Machine-learning estimates, not calculations

LaH2(111) (Fm-3m) on top of NbAs(001) (I4_1md) | ML-r2SCAN+rVV10 | work of separation (WoS): 2.71 J m⁻²
BaAg5(0001) (P6/mmm) on top of Pd3Sn(111) (Pm-3m) | ML-r2SCAN+rVV10 | work of separation (WoS): 2.29 J m⁻²
ZrGe(110) (Pnma) on top of Cu3NbSe4(110) (P-43m) | ML-r2SCAN+rVV10 (remark: this method failed a lab check: work of separation) | work of separation (WoS): 1.74 J m⁻²
ThN(100) (Fm-3m) on top of La3TaO7(001) (Cmcm) | ML-r2SCAN+rVV10 (remark: this method failed a lab check: work of separation) | work of separation (WoS): 2.24 J m⁻²